# Estimates from a network trained on simulations for possibly hypothetical materials (not simulated directly)

| crystal | space group | case | method | phonon thermal conductivity (κph) [W/m·K] |
|---|---|---|---|---|
| Mg3FeO4 | P2/c | at 300 K | ML-r²SCAN+U | 16.5 |
| Er3Si2S8I | C2/c | at 300 K | ML-r2SCAN meta-GGA | 0.70 |
| Al3InO8 | No. 166 | at 300 kelvin | ML-r²SCAN+U+rVV10 | 14.0 |
| AgCu2SbS4 | I-42m | at 300 K | ML-r2SCAN meta-GGA | 1.45 |
| CoMg3O4 | No. 13 | at 300 kelvin | ML-r²SCAN+U | 19.9 |
| LiO8PrW2 | No. 13 | at 300 kelvin | ML-r2SCAN meta-GGA | 1.62 |
| Ba4Pu2ScOsO12 | P-1 | at 300 K | ML-r2SCAN meta-GGA | 2.84 |
| Cr5Mn5Rh2S16 | No. 10 | at 300 kelvin | ML-r2SCAN meta-GGA | 7.6 |
| La3Al5Bi2O15 | C2 | at 300 K | ML-r2SCAN meta-GGA | 1.66 |
| Ga3LaMgO7 | No. 12 | at 300 kelvin | ML-r2SCAN meta-GGA | 3.50 |
| Na8HfSb4 | Fd-3m | at 300 K | ML-r²SCAN+rVV10 | 0.99 |
| Zn2OS | I-42d | at 300 K | ML-r2SCAN meta-GGA | 20.9 |